According to ML-DFT-r2SCAN, SrPd2 (Fd-3m) has a ΘD from the first moment of the phonon DOS of 223 K.

At the ML-DFT-r2SCAN level, SiMoO4 (#109) shows an estimated aV (lowest direct gap) of 0.4 eV.

According to ML-DFT-r2SCAN, LaFe2 (#227) has an optical absorption per unit volume of a small spherical particle in water between 700 and 1350 nm of 4.0 μm²/μm³.

According to ML-DFT-r2SCAN, Y6Mg23Bi (Fm-3m) has a 44 component of the elastic stiffness tensor in Voigt notation of 38 GPa.

At the ML-DFT-r2SCAN level, ZrSe (#62) shows a DOS-weighted average phonon frequency ωav of 168 cm^-1.

At the ML-r2SCAN+rVV10 level, ordered TlIn1.5Ga1.5Te7 (#82) shows a zero-point vibrational energy of 19 meV per atom.

According to ML-r2SCAN+U, BaTlTeO6 (C2) has an estimated dE_g/d ln V of -0.6 eV.

According to ML-DFT-r2SCAN, ZrTiAuCo (#63) has a −Re(ε)/Im(ε) at a wavelength of 633 nm of 0.0.

According to ML-DFT-r2SCAN, Sr8MgAl2 (#71) has a 44 component of the elastic stiffness tensor in Voigt notation of 12 GPa.

According to ML-DFT-r2SCAN, Sr2CuGe3 (#69) has an interband ε2 averaged over 800–2500 nm of 14.

According to ML-DFT-r2SCAN, YbMgRhV (#216) has an ε″ (interband, 2 eV) of 18.

According to ML-DFT-r2SCAN, Ti3GaC (#221) has a Young's modulus of 257 GPa.